crystal & symmetry & method & resistivity ρ at 300 K [micro-ohm cm] \\
\hline
B3Pd7 & No. 186 & ML-r2SCAN & 33.3 \\
B90MgTa44 & No. 12 & ML-r2SCAN & 19.5 \\
CoMg2 & No. 70 & ML-r2SCAN & 24.8 \\
Au4Mg & No. 87 & ML-r2SCAN & 4.8 \\
C2SnTh2 & No. 15 & ML-PBEsol+SOC & 55 \\
C4RhTh6 & No. 63 & ML-r2SCAN & 101 \\
Ca5La3S10Sb4 & No. 38 & ML-PBEsol & 23.6 \\
B8Co4Fe6Mn2Tb3 & No. 139 & ML-r2SCAN & 55 \\
Ni2AuSn4 & R-3m & ML-PBEsol+SOC & 10.1 \\
Pd2Bi & P63/mmc & ML-r2SCAN & 26.1 \\
Pt5Ti2V & No. 123 & ML-r2SCAN & 23.8 \\
OOsSc3 & No. 166 & ML-r2SCAN & 98 \\